- Gd2Ag12MoP8 (space group I-42m): ML-r²SCAN bulk modulus B0 93 GPa
- La5BiSe4 (space group R-3m): ML-r²SCAN bulk modulus B0 67 GPa
- Ag2SbTe2 (space group P-1): ML-r²SCAN+rVV10 bulk modulus B0 32.8 GPa
- Ti2CoCuAs4 (space group Pmm2): ML-r²SCAN bulk modulus B0 123 GPa